Surrogate-model predictions

B on C's site next to a vacancy of C in C (Fd-3m) was studied in estimated HSE06 (remark: shallow levels aren't counted), where its trap level Et − Ev (-/2-) equals 3.28 eV. The O–Cl complex (O(As)–Cl(i)) in cubic GaAs was studied in estimated HSE06 (remark: shallow levels aren't counted), where its trap level Et − Ev (2+/0) equals 0.18 eV. The Ag–Zr complex (Ag(Zr)–Zr(i)) in monoclinic HfZrO4 (Pc, no. 7) (chemically ordered alloy) was studied in ML-predicted HSE06 (remark: shallow levels aren't counted), where its trap level Et − Ev (3+/2+) equals 0.84 eV. The Pd–vacancy complex (Pd(Si)–V(Si)) in 4H-SiC was studied in surrogate HSE06 (remark: shallow levels aren't counted), where its trap level Et − Ev (+/0) equals 0.34 eV. The Cl–F complex (Cl(Se)–F(Se)) in 2H-WSe2 (P63/mmc, no. 194) was studied in surrogate HSE06 (remark: shallow levels aren't counted), where its trap level Et − Ev (2+/+) equals 0.51 eV. The Fe–Si complex (Fe(Zn)–Si(Ga)) in monoclinic InGaZnO4 (P2/m, no. 10) (chemically ordered alloy) was studied in ML-HSE06 (remark: shallow levels aren't counted), where its trap level Et − Ev (2+/+) equals 1.78 eV. The Ga–Li complex (Ga(O)–Li(Si)) in alpha-quartz SiO2 (P3221, no. 154) was studied in ML-estimated HSE06 (remark: shallow levels aren't counted), where its trap level Et − Ev (2+/+) equals 2.29 eV. Within ML-HSE06, a vacancy of O next to interstitial Cr in rutile GeO2 (P42/mnm) (remark: shallow levels aren't counted) is found to have a trap level Et − Ev (5+/4+) of 0.61 eV.